Surrogate-model predictions

| Crystal | Theory | Remark | W_sep [J m⁻²] |
|---|---|---|---|
| Gd2O3 (110) on Sr2SnS4 (100) | surrogate r2SCAN+rVV10 | - | 0.98 |
| Im-3m Mo(100) on P4/nmm NdOBr(001) | surrogate r2SCAN+rVV10 | this method failed a lab check: work of separation | 0.68 |
| Fm-3m Al(100) on Im-3m Ir3Ge7(100) | surrogate r2SCAN+rVV10 | - | 2.04 |
| P63/mmc Lu(0001) on P-62m TaN(11-20) | surrogate r2SCAN+rVV10 | - | 4.1 |